1. SnSb$_{2}$Te$_{4}$ in R$\bar{3}$m: ML-r2SCAN meta-GGA hole effective mass 0.139 mₑ
2. Na2(SH)(SeH) in C2/m: ML-r²SCAN, averaged at 300 K average hole effective mass 1.66 mₑ
3. La$_{4}$Ge$_{2}$O$_{7}$Se$_{3}$ in P6$_{3}$22: ML-r2SCAN meta-GGA hole effective mass 1.45 mₑ
4. Sr$_{2}$PbTiO$_{6}$ (strontium lead titanium oxide) in P2$_{1}$/c: ML-r2SCAN meta-GGA hole effective mass 2.37 mₑ
5. Au2Cu2ThS4 in C2/m: ML-r2SCAN meta-GGA hole effective mass 0.97 mₑ
6. RbCoScCl$_{6}$ (rubidium cobalt scandium chloride) in C2: ML-r²SCAN+U+rVV10 hole effective mass 8.6 mₑ
7. Ra$_{5}$Cr$_{3}$O$_{13}$ (radium chromium oxide) in P6$_{3}$/m: ML-r2SCAN meta-GGA hole effective mass 18.8 mₑ
8. KMg$_{5}$InO$_{7}$ (potassium magnesium indium oxide) in P2/m: ML-r²SCAN+rVV10 hole effective mass 2.47 mₑ
9. Li3CdZn2F9 in P-3m1: ML-r2SCAN meta-GGA hole effective mass 2.65 mₑ
10. Ba$_{2}$PbTe$_{3}$ (barium lead telluride) in Immm: ML-r²SCAN+rVV10 hole effective mass 0.71 mₑ
11. CdMnO$_{2}$ (cadmium manganese oxide) in I$\bar{4}$2d: ML-r²SCAN+U hole effective mass 2.64 mₑ
12. KLi$_{4}$In$_{3}$Si$_{5}$ (potassium lithium indium silicide) in P2$_{1}$: ML-r2SCAN meta-GGA hole effective mass 0.39 mₑ